cubic BaSnO₃(100) covered by tetragonal MgF₂(110) by ML-r2SCAN+rVV10 with HSE06 band edges → valence offset (film less substrate) -3.17 eV
C30H38N6O4 (P-1) by ML-r2SCAN+rVV10 → hole mass 10.1 m_e
Cs2CdSbH (P21/m) by ML-r2SCAN+rVV10 → hole mass 1.11 m_e
amorphous Ge₂₁Sb₁₅Te₂₁Se₄₃ (at.%) by ML-HSE06 (remark: a learned potential made the glass) → predicted gap without tail states 1.76 eV
triclinic SnAu₈Al₂ (P-1) by ML-HSE06 → predicted band gap 0.00 eV
Ti3MoIr2 (P-3m1) by ML-r2SCAN → plasma frequency 3.13 eV
amorphous Si₈Te₂₉Se₆₃ (at.%) by ML-r2SCAN+D3 (remark: a learned potential made the glass) → formation energy -0.05 eV/atom
Mo2FeC (R-3m), (10-17) surface by ML-r2SCAN → work function 4.18 eV
orthorhombic HoZr₂O (Cmcm) by ML-r2SCAN → formation energy -1.53 eV per atom
La3ZnSi2 (P4/mmm) by ML-r2SCAN+rVV10 → formation energy -0.55 eV per atom
Mn5Fe3CuNiAs5 (P4/nmm) by ML-r2SCAN → predicted band gap 0.00 eV
monoclinic CaCo₄(TeO₃)₄Br₂ (C2/c) by ML-r2SCAN+U+rVV10 → predicted band gap 3.17 eV
monolayer BiOBr on Pd(110) by ML-r2SCAN+rVV10 → unrelaxed work of separation 0.84 J/m²
monoclinic NiV₂S₄ (C2/m) by ML-r2SCAN → shear modulus 57 GPa
amorphous (SiO₂)₀.₆₆(ZrO₂)₀.₂₉₃(B₂O₃)₀.₀₄₇ by ML-r2SCAN+rVV10 (remark: a learned potential made the glass) → Young's modulus 67 GPa
interface of β-AlGaO₃ with β-Al₁.₅In₀.₂₅Ga₀.₂₅O₃ on β-Al₁.₂₅In₀.₂₅Ga₀.₅O₃(−201) by an ML model of a dielectric-dependent hybrid+SOC (remark: this method failed a lab check) → electron barrier from the first layer into the second 0.17 eV
triclinic Hf₈SeS₃N₈ (P1), (10-1) surface plane by ML-r2SCAN → ionization potential 5.39 eV
fcc Pt(111)/orthorhombic GeS(100) by ML-r2SCAN+rVV10 with HSE06 band edges (remark: this method failed a lab check) → electron barrier 0.85 eV
GaSeCl (Pnnm), (010) surface by ML-r2SCAN → ionization potential 7.57 eV
Hf2TiIr3 (Immm) by ML-r2SCAN → plasma frequency 3.65 eV
trigonal SrZnBe₄As₄ (P-3m1) by ML-r2SCAN → bulk modulus 73 GPa
orthorhombic Hf₃AlN (Cmcm) by ML-r2SCAN → resistivity at 300 K 28.7 μΩ cm
monoclinic Zn₅Ga₂Al₄ (C2/m), (15-1) surface plane by ML-r2SCAN → work function 4.19 eV
interface of SrSnO₃ with BaHf₀.₇₅Ti₀.₂₅O₃ on La₀.₅Y₀.₅ScO₃(001) by an ML model of a dielectric-dependent hybrid+SOC (remark: this method failed a lab check) → electron barrier from the first layer into the second 0.51 eV
Ca2SiS4 (Ama2) by ML-r2SCAN+rVV10 → mean electron effective mass 0.75 electron masses
Tc impurity in Ru at T = 850 K by ML-r2SCAN → free energy of segregation to grain boundaries -0.10 eV
cubic Mo₃Ga(100)/rhombohedral Bi₃Se₄(0001), coincidence cell 2 by ML-r2SCAN+rVV10 (remark: this method failed a lab check) → work of separation 2.42 J/m²
rhombohedral Ca₂SeCl₂ (R-3m) by ML-r2SCAN+rVV10 → mean electron effective mass 0.78 electron masses
RbYb2Cl5 (Cmcm) by ML-HSE06 → predicted band gap 2.84 eV
amorphous As58Ga42 oxynitride with 40% N by ML-HSE06 (remark: a learned potential made the glass) → predicted gap with tail states 3.31 eV
monoclinic BaBiBTe₄ (C2/m) by ML-r2SCAN+rVV10 → predicted band gap 1.00 eV
tetragonal V₃B₂(100)/cubic InAs(110), coincidence cell 2 by ML-r2SCAN+rVV10 (remark: this method failed a lab check) → work of separation 2.74 J/m²